Properties predicted by machine learning (not first-principles results)

Calculations on Ba diffusion via vacancies in BaIrO3 in Cmcm, No. 63 (path: the easiest) with ML-r2SCAN on a learned potential's paths yield a migration barrier of 1.44 eV.
With ML-r2SCAN on a learned potential's paths, we obtain for As hopping between interstitial positions in As4S4 in P21/c, No. 14 (ion charge: 2, path: the easiest) a migration barrier of 0.46 eV.
With ML-r2SCAN+rVV10 on a learned potential's paths, we obtain for B migration by the interstitial mechanism in B4Sb3As in P-43m (path: the easiest) a migration barrier of 0.79 eV.
With ML-HSE06 on a learned potential's paths, we obtain for Si diffusion via vacancies in TiSi2 in P6222, No. 180 (path: the easiest) a migration barrier of 0.33 eV.
With ML-r2SCAN+rVV10 on a learned potential's paths, we obtain for In hopping between interstitial positions in ordered In0.75Ga0.25P in P-43m, No. 215 (ion charge: 3, path: the easiest) a migration barrier of 0.89 eV.
Calculations on Co migration by the vacancy mechanism in La5CoZn4 in P4/mmm (path: the easiest) with ML-r2SCAN on a learned potential's paths yield a migration barrier of 1.29 eV.
With ML-r2SCAN+rVV10 on a learned potential's paths, we obtain for Mg migration by the vacancy mechanism in Mg2CdOSe2 in Cmc21 (charge: 2, path: the easiest) a migration barrier of 0.88 eV.
With ML-r2SCAN+rVV10 on a learned potential's paths, we obtain for Ba diffusion via vacancies in BaSe2 in I4/mcm, No. 140 (ion charge: 2, path: the easiest) a migration barrier of 0.90 eV.